{"compound": "NaCl-type FeN", "method": "ML-DFT (r2SCAN)", "mean linear thermal expansion at 300 K [ppm/K]": 10}
{"compound": "Ca3Zn11", "space_group": "Immm, orthorhombic", "method": "ML-DFT (r2SCAN)", "mean linear thermal expansion at 300 K [ppm/K]": 21}
{"compound": "V3Cr3GaSi", "space_group": "Ia-3", "method": "ML-r2SCAN, quasi-harmonic to first order", "mean linear thermal expansion at 300 K by r2SCAN [10⁻⁶/K]": 10}
{"compound": "Ti2C", "space_group": "I4_1/amd, tetragonal", "method": "ML-DFT (r2SCAN)", "mean linear thermal expansion at 300 K [ppm/K]": 5}
{"compound": "Y2Pd3Sn5", "space_group": "Cmc2_1, orthorhombic", "method": "ML-DFT (r2SCAN)", "mean linear thermal expansion at 300 K [ppm/K]": 14}
{"compound": "Mn4Be2SiB", "space_group": "R-3c, rhombohedral", "method": "ML-r2SCAN, quasi-harmonic to first order", "mean linear thermal expansion at 300 K by r2SCAN [10⁻⁶/K]": 11}
{"compound": "chalcopyrite InGaSb2", "method": "ML-r2SCAN+rVV10", "mean linear thermal expansion at 300 K [ppm/K]": 6}
{"compound": "Ca3Er9Al12Cu4Si8", "space_group": "P-1", "method": "ML-r2SCAN, quasi-harmonic to first order", "mean linear thermal expansion at 300 K by r2SCAN [10⁻⁶/K]": 12}
{"compound": "SiGe6N6O5", "space_group": "Pbca", "method": "ML-r2SCAN, quasi-harmonic to first order", "mean linear thermal expansion at 300 K by r2SCAN [10⁻⁶/K]": 2}
{"compound": "Ti5Sn4", "space_group": "P41212", "method": "ML-r2SCAN, quasi-harmonic to first order", "mean linear thermal expansion at 300 K by r2SCAN [10⁻⁶/K]": 11}
{"compound": "Hf6Sn2C", "space_group": "Fm-3m, cubic", "method": "ML-DFT (r2SCAN)", "mean linear thermal expansion at 300 K [ppm/K]": 8}
{"compound": "P6W5Se4O40", "space_group": "P2_1, monoclinic", "method": "ML-DFT (r2SCAN)", "mean linear thermal expansion at 300 K [ppm/K]": 10}
{"compound": "CaYAlO4", "space_group": "Pnma, orthorhombic", "method": "ML-r2SCAN, quasi-harmonic to first order", "mean linear thermal expansion at 300 K by r2SCAN [10⁻⁶/K]": 6}
{"compound": "MnCo4", "space_group": "I4/m", "method": "ML-r2SCAN, quasi-harmonic to first order", "mean linear thermal expansion at 300 K by r2SCAN [10⁻⁶/K]": 11}
{"compound": "V3Cr3Sn", "space_group": "F-43m, cubic", "method": "ML-r2SCAN, quasi-harmonic to first order", "mean linear thermal expansion at 300 K by r2SCAN [10⁻⁶/K]": 11}
{"compound": "Y3InSe6", "space_group": "P4/nmm", "method": "ML-r2SCAN+rVV10", "mean linear thermal expansion at 300 K [ppm/K]": 11}
{"compound": "Al4Co3Mo3", "space_group": "C222_1, orthorhombic", "method": "ML-DFT (r2SCAN)", "mean linear thermal expansion at 300 K [ppm/K]": 8}
{"compound": "CaMoO4", "space_group": "I4_1/a, tetragonal", "method": "ML-r2SCAN, quasi-harmonic to first order", "mean linear thermal expansion at 300 K by r2SCAN [10⁻⁶/K]": 13}
{"compound": "ScAlB2O6", "space_group": "P2_1/c, monoclinic", "method": "ML-DFT (r2SCAN)", "mean linear thermal expansion at 300 K [ppm/K]": 5}
{"compound": "TiVO3", "space_group": "R-3, rhombohedral", "method": "ML-r2SCAN, quasi-harmonic to first order", "mean linear thermal expansion at 300 K by r2SCAN [10⁻⁶/K]": 6}
{"compound": "Pd9Ag2Sn", "space_group": "P4/mmm, tetragonal", "method": "ML-r2SCAN, quasi-harmonic to first order", "mean linear thermal expansion at 300 K by r2SCAN [10⁻⁶/K]": 14}
{"compound": "Ti2Cu3", "space_group": "Cmcm, orthorhombic", "method": "ML-DFT (r2SCAN)", "mean linear thermal expansion at 300 K [ppm/K]": 11}
{"compound": "Ba3AlO3NH2", "space_group": "Pnma, orthorhombic", "method": "ML-r2SCAN, quasi-harmonic to first order", "mean linear thermal expansion at 300 K by r2SCAN [10⁻⁶/K]": 16}
{"compound": "BiInO3", "space_group": "Pcca, orthorhombic", "method": "ML-r2SCAN, quasi-harmonic to first order", "mean linear thermal expansion at 300 K by r2SCAN [10⁻⁶/K]": 5}
{"compound": "Sc4Fe7Ge6", "space_group": "Im-3m, cubic", "method": "ML-DFT (r2SCAN)", "mean linear thermal expansion at 300 K [ppm/K]": 12}
{"compound": "LaAu5Si2", "space_group": "Immm, orthorhombic", "method": "ML-r2SCAN, quasi-harmonic to first order", "mean linear thermal expansion at 300 K by r2SCAN [10⁻⁶/K]": 15}
{"compound": "RuAu3P3", "space_group": "P2_1, monoclinic", "method": "ML-DFT (r2SCAN)", "mean linear thermal expansion at 300 K [ppm/K]": 9}
{"compound": "Ca2Y6In2Bi3Pd8", "space_group": "R3, rhombohedral", "method": "ML-r2SCAN, quasi-harmonic to first order", "mean linear thermal expansion at 300 K by r2SCAN [10⁻⁶/K]": 13}
{"compound": "AcPuO4(OH)2", "space_group": "P-1", "method": "ML-r2SCAN, quasi-harmonic to first order", "mean linear thermal expansion at 300 K by r2SCAN [10⁻⁶/K]": 10}
{"compound": "F2O(TeO3)(TeO4)", "space_group": "C2/c, monoclinic", "method": "ML-r2SCAN+rVV10, quasi-harmonic to first order", "mean linear thermal expansion at 300 K by r2SCAN [10⁻⁶/K]": 25}
{"compound": "MgSnO3", "space_group": "R3c", "method": "ML-r2SCAN, quasi-harmonic to first order", "mean linear thermal expansion at 300 K by r2SCAN [10⁻⁶/K]": 7}
{"compound": "γ-Ni2SiO4", "method": "ML-r2SCAN+U", "mean linear thermal expansion at 300 K [ppm/K]": 6}